Output of a DFT surrogate for known or invented materials (not first-principles results)

[ML-HSE06 + SOC] junction between In0.1875Ga0.8125N and In0.125Al0.875N on a (0001) GaN substrate (remark: this method failed a lab check): valence band offset ΔEv (positive if lower in In0.125Al0.875N) = 0.65 eV
[ML-HSE06 + SOC] junction between Zn0.625Mg0.375S0.625Se0.375 and Hg0.5Zn0.5S on a (001) In0.25Ga0.75As substrate (remark: this method failed a lab check): valence band offset ΔEv (positive if lower in Hg0.5Zn0.5S) = -0.29 eV
[ML-HSE06 + SOC] junction between InAs and In0.4375Ga0.5625As on a (001) InP substrate (remark: this method failed a lab check): valence band offset ΔEv (positive if lower in In0.4375Ga0.5625As) = 0.12 eV
[ML-HSE06 + SOC] junction between In0.5Ga0.5P and Al0.4375Ga0.5625As0.75Sb0.25 on a (110) GaAs substrate (remark: this method failed a lab check): valence band offset ΔEv (positive if lower in Al0.4375Ga0.5625As0.75Sb0.25) = -0.67 eV